| compound | functional | remark | elastic modulus (E) [GPa] |
|---|---|---|---|
| amorphous Co60P30Mg10 | ML-r²SCAN | a learned potential made the glass; the modulus is about 15% above a fully relaxed glass's | 160 |
| amorphous Ga31Te5Se64 | ML-r²SCAN+rVV10 | a learned potential made the glass | 26.8 |
| glassy Al29.5Mg8.2Zr3.3O59 | ML-r²SCAN+rVV10 | a learned potential made the glass | 145 |
| glassy antimony-tellurium-selenium-sulfur (18 at.% Sb, 39 at.% Te, 5 at.% Se and 38 at.% S) | ML-r²SCAN+rVV10 | a learned potential made the glass | 19.1 |